Estimates from a network trained on simulations for known or invented materials (not calculations).

Task: estimate the ML-r2SCAN+rVV10 result for Li2P2Se6 in No. 140 (at 300 K).
Answer: phonon thermal conductivity of the isotopically pure crystal 0.95 W m-1 K-1

Q: What does ML-r2SCAN meta-GGA give for CuMgBeAlS4 in No. 4 (at 300 K)?
A: The phonon thermal conductivity of the isotopically pure crystal is 6.9 W m-1 K-1.

Task: estimate the ML-r2SCAN meta-GGA result for BeAl4S7 in No. 5 (at 300 K).
Answer: phonon thermal conductivity of the isotopically pure crystal 14.4 W m-1 K-1

Task: estimate the ML-r2SCAN+rVV10 result for Sr2CuO2At2 in No. 139 (at 300 K).
Answer: phonon thermal conductivity of the isotopically pure crystal 3.02 W m-1 K-1

Task: estimate the ML-r2SCAN meta-GGA result for Ba2MgB6O12 in No. 148 (at 300 K).
Answer: phonon thermal conductivity of the isotopically pure crystal 3.08 W m-1 K-1

Task: estimate the ML-r2SCAN meta-GGA result for YbBi2O4Br in R-3 (at 300 K).
Answer: phonon thermal conductivity of the isotopically pure crystal 4.8 W m-1 K-1

Task: estimate the ML-r2SCAN meta-GGA result for AgCdAlS3 in No. 8 (at 300 K).
Answer: phonon thermal conductivity of the isotopically pure crystal 1.66 W m-1 K-1

Q: What does ML-r2SCAN+U give for melilite-type Ba2CuGe2O7 (at 300 K)?
A: The phonon thermal conductivity of the isotopically pure crystal is 1.28 W m-1 K-1.

Task: estimate the ML-r2SCAN meta-GGA result for Cd3BeSe4 in No. 121 (at 300 K).
Answer: phonon thermal conductivity of the isotopically pure crystal 5.0 W m-1 K-1

Task: estimate the ML-r2SCAN+U+rVV10 result for Cu3Fe2O5Br2 in No. 139 (at 300 K).
Answer: phonon thermal conductivity of the isotopically pure crystal 6.7 W m-1 K-1

Task: estimate the ML-r2SCAN meta-GGA result for MgSr2N2 in P-3m1 (at 300 K).
Answer: phonon thermal conductivity of the isotopically pure crystal 4.2 W m-1 K-1

Task: estimate the ML-r2SCAN meta-GGA result for LaLiZn2F8 in No. 2 (at 300 K).
Answer: phonon thermal conductivity of the isotopically pure crystal 1.55 W m-1 K-1

Task: estimate the ML-r2SCAN meta-GGA result for Ca2Ge5N8 in No. 9 (at 300 K).
Answer: phonon thermal conductivity of the isotopically pure crystal 4.0 W m-1 K-1

Q: What does ML-r2SCAN meta-GGA give for LaBS3 in No. 12 (temperature: 300)?
A: The isotropic average of the lattice thermal conductivity tensor at room temperature without isotopic disorder (phonon Boltzmann equation, r2SCAN meta-GGA) is 1.80 W m-1 K-1.

Task: estimate the ML-r2SCAN+rVV10 result for CoSi2GePSe7 in C2/c (at 300 K).
Answer: phonon thermal conductivity of the isotopically pure crystal 1.87 W m-1 K-1

Task: estimate the ML-r2SCAN meta-GGA result for Hf4Ta3Nb3Pd2O27 in No. 85.
Answer: isotropic average of the lattice thermal conductivity tensor at room temperature without isotopic disorder (phonon Boltzmann equation, r2SCAN meta-GGA) 3.23 W m-1 K-1

Q: What does ML-r2SCAN meta-GGA give for Li4Sr2MgSi2N6 in No. 12?
A: The isotropic average of the lattice thermal conductivity tensor at room temperature without isotopic disorder (phonon Boltzmann equation, r2SCAN meta-GGA) is 4.4 W m-1 K-1.

Q: What does ML-r2SCAN meta-GGA give for SrSO3 in Pnma?
A: The isotropic average of the lattice thermal conductivity tensor at room temperature without isotopic disorder (phonon Boltzmann equation, r2SCAN meta-GGA) is 2.86 W m-1 K-1.

Task: estimate the ML-r2SCAN+rVV10 result for C16H18Se2 in P-1 (temperature: 300).
Answer: isotropic average of the lattice thermal conductivity tensor at room temperature without isotopic disorder (phonon Boltzmann equation, r2SCAN meta-GGA) 1.65 W m-1 K-1

Task: estimate the ML-r2SCAN meta-GGA result for Na3Cu3As2 in No. 166 (at 300 K).
Answer: phonon thermal conductivity of the isotopically pure crystal 1.20 W m-1 K-1

Q: What does ML-r2SCAN meta-GGA give for double perovskite Sr2SmSbO6 (at 300 K)?
A: The phonon thermal conductivity of the isotopically pure crystal is 2.95 W m-1 K-1.

Q: What does ML-r2SCAN meta-GGA give for Ag2ZnSnTeS3 in No. 8 (temperature: 300)?
A: The isotropic average of the lattice thermal conductivity tensor at room temperature without isotopic disorder (phonon Boltzmann equation, r2SCAN meta-GGA) is 0.92 W m-1 K-1.

Task: estimate the ML-r2SCAN meta-GGA result for RuGaAl in No. 43 (temperature: 300).
Answer: isotropic average of the lattice thermal conductivity tensor at room temperature without isotopic disorder (phonon Boltzmann equation, r2SCAN meta-GGA) 10.9 W m-1 K-1

Task: estimate the ML-r2SCAN+rVV10 result for Ga2GeSe in No. 122.
Answer: isotropic average of the lattice thermal conductivity tensor at room temperature without isotopic disorder (phonon Boltzmann equation, r2SCAN meta-GGA) 10.2 W m-1 K-1